These calculated values have been blurred a little, so none is exact

## hexagonal La2O3, extra, interstitial O atom
approximate HSE06 results
0/-2 thermodynamic level (from VBM): 2.25 eV

## MgO (Fm-3m), nearest-neighbour pair of Ti on the Mg sublattice and B at a site normally held by Mg
approximate HSE06 results
remark: B_Mg–Ti_Mg can rearrange into a lower defect
binding energy of the pair in charge state 0: -0.01 eV

## Al2O3, interstitial Li atoms with charge +1, corundum
approximate r2SCAN results
long-range migration barrier (within the (0 0 1) plane): 2.36 eV

## GeO2 (P42/mnm), He migration by the interstitial mechanism, rutile, charge 0
approximate r2SCAN results
long-range migration barrier (along [0 0 1]): 0.22 eV

## bulk 2H-WSe2, O_Se-Ta_W pair
approximate HSE06 results
binding energy associated with O_Se(0) + Ta_W(-1) → O_Se–Ta_W(-1): 0.16 eV

## monoclinic ZrO2, O vacancy beside La in place of one Zr atom
approximate HSE06 results
energy lowering upon pairing, La_Zr(-1) + v_O(+2) → La_Zr–v_O(+1): 1.15 eV

## zinc-blende InP (F-43m), S at a site normally held by P adjacent to a single P vacancy
approximate HSE06 results
remark: the host may rearrange around S_P–v_P(0)
energy released by the reaction S_P(+1) + v_P(-1) → S_P–v_P(0): -0.01 eV

## crystalline InGaZnO4, with Ga and Zn ordered in rows, complex of one Sn atom in place of a host In atom and a vacancy left by a missing Ga atom at nearest-neighbour separation
approximate HSE06 results
remark: Sn_In–v_Ga(+3) can rearrange into a lower defect; the host may rearrange around Sn_In–v_Ga(+3); the host may rearrange around v_Ga(0); v_Ga can rearrange into a lower defect
fixed-charge binding energy for Sn_In(+1) + v_Ga(0) + 2 h⁺ → Sn_In–v_Ga(+3): 0.95 eV

## wurtzite AlN, Hf atom occupying an Al site paired with a Zr atom occupying an Al site
approximate HSE06 results
energy lowering upon pairing, Hf_Al(+1) + Zr_Al(+1) → Hf_Al–Zr_Al(+2): -0.49 eV

## zinc-blende ZnTe, Te-site P with an adjacent Te vacancy in charge state -1
approximate r2SCAN results
diffusion barrier (in all three dimensions): 2.29 eV

## HfO2 (Pca21), 1NN complex of substitutional La on the Hf site with substitutional Sc on the Hf site
approximate HSE06 results
remark: the host may rearrange around La_Hf–Sc_Hf(+2); the host may rearrange around La_Hf(+1); the host may rearrange around Sc_Hf(+1)
binding energy for La_Hf(+1) + Sc_Hf(+1) → La_Hf–Sc_Hf(+2): 1.13 eV

## wurtzite GaN (P63mc), scandium replacing a gallium atom beside carbon substituting for nitrogen
approximate HSE06 results
0/-1 charge-state transition energy above the VBM: 1.58 eV